These calculated values have been blurred a little, so none is exact.

The approximate r2SCAN meta-GGA data give the migration barrier within the (0 0 1) plane for Ga_{i} migration in hexagonal WS2 (P6_3/mmc, bulk 2H, +1 charge state) (remark: r2SCAN's barrier changed by -0.15 eV from the smaller supercell to the larger, so it may not be converged in the cell's size) as 1.4 eV.
Applied to In_{i} migration in cubic MgO (Fm-3m, rock-salt, +1 charge state), approximate HSE06 hybrid DFT gives the ΔEm for 3D migration as about 0.94 eV.
Q: What is the approximate r2SCAN meta-GGA Em along [1 0 0] for titanium-vacancy-assisted migration of titanium-site tantalum in tetragonal TiO2 (I4_1/amd, anatase, -3 charge state) (remark: The r2SCAN search in 96 sites also met a path whose top is at only about 2.3 eV)? A: about 3.2 eV.
Checked the approximate HSE06 hybrid DFT ΔEm for 3D migration for Ge_{i} migration in cubic BAs (F-43m, zinc-blende, neutral) and got 1.9 eV.
Approximate r2SCAN meta-GGA puts the ΔEm for 3D migration for vanadium migration by the interstitial mechanism in Y3Al5O12 (Ia-3d, garnet, charge +2, unpaired electrons: 3) at 0.76 eV.
Note that the approximate r2SCAN meta-GGA Em along [1 0 0] for C migration by the interstitial mechanism in HfSiO4 (I41/amd, zircon-type, charge -2) is 1.2 eV.
As for He_{i} migration in hexagonal BeO (P6_3mc, wurtzite, neutral), the Em along [0 0 1] with approximate r2SCAN meta-GGA comes out at about 1.82 eV.
The approximate HSE06 hybrid DFT result for the migration barrier within the (0 0 1) plane of Li_{i} migration in rhombohedral Al2O3 (R-3c, corundum, +1 charge state) is 2.62 eV.
We consider P_{i} migration in trigonal GeO2 (P3_121, α-quartz, +5 charge state), for which the approximate HSE06 hybrid DFT Em along [0 0 1] is about 2.69 eV.
The value we adopt for the approximate HSE06 hybrid DFT ΔEm for 3D migration of tin-vacancy-assisted migration of tin-site zirconium in tetragonal SnO2 (P4_2/mnm, rutile, -4 charge state) is about 3.40 eV.
[approximate HSE06 hybrid DFT] The ΔEm for 3D migration for H_{i} migration in cubic ZnTe (F-43m, zinc-blende, +1 charge state) is about 0.47 eV.
Our approximate HSE06 hybrid DFT estimate of the Em along [1 0 0] for Mg_{i} migration in monoclinic ordered Hf0.5Zr0.5O2 (Pc, ordered ferroelectric, +2 charge state) is 2.66 eV.
We report the approximate HSE06 hybrid DFT ΔEm for 3D migration for Ca_{i} migration in cubic GaSb (F-43m, zinc-blende, +2 charge state) as 1.36 eV.
